In place of calculations or measurements, all entries below give a machine-learned model's estimate of what the named method would yield. Some random noise has been added.

In this work, the complex binding energy (sum of the two neutral formation energies minus that of the neutral pair) for the nearest-neighbour pair of an interstitial Ru atom and one Au atom in place of a host Ge atom in SiGe at the estimated HSE06 level is 1.05 eV.
When the STe3V cluster in silicon (remark: all defects neutral) is treated with estimated HSE06, the total binding energy is 11.2 eV.
With the estimated HSE06 functional, the total association energy (energy released when the vacancy and all dopants come together, all species neutral) for a monovacancy with one P and two N substituted in its first shell in germanium works out to 4.9 eV.
Note that the estimated r2SCAN interfacial work of separation for a film of Sn(100) on tugarinovite-type MoO2(010) with B at 11.2 atoms per nm² at the interface (remark: not checked against measurements) is about 0.01 J/m².
The estimated HSE06 result for the neutral binding energy (referenced to the two isolated neutral defects, positive if pairing is favoured) of substitutional Mo in the first coordination shell of the B_i defect in silicon is 2.7 eV.
We consider Ba(110) deposited over an amount of H equivalent to 1/3 ML on Zr-ended ZrB2(0001) (aluminium diboride structure) (remark: this method has passed no lab check, and failed one on pairs that react), for which the estimated r2SCAN+rVV10 relaxed work of separation (cost per unit area of detaching the film, with the impurity on the more favourable face) is 1.3 J/m².
Applied to interstitial Cr with a single Al atom replacing Si as its nearest neighbour in SiGe, estimated HSE06 gives the defect binding energy (pair and separate parts all uncharged, positive means bound) as 1.0 eV.
Density functional theory with estimated r2SCAN puts the interfacial segregation energy for a substitutional Al atom sitting between the amorphous ErLaO3 film and the Si(001) surface (remark: an idealized interface; a learned potential made the glass) at -0.6 eV.
Entry for the YGe/Si(110) interface with the As-on-Si substitution (remark: an idealized interface): estimated r2SCAN bulk-to-interface segregation energy = about -0.9 eV.
